# Output of a DFT surrogate (not simulated directly)

## Mn12Zn11Ga12HfSe36 (No. 1)
ML-r2SCAN+rVV10 results
ΔHf: -0.75 eV atom⁻¹

## RbNdF4 (rubidium neodymium fluoride) (No. 62), (101) facet
ML-r2SCAN results
remark: 4f levels left out
VBM depth below vacuum: 7.47 eV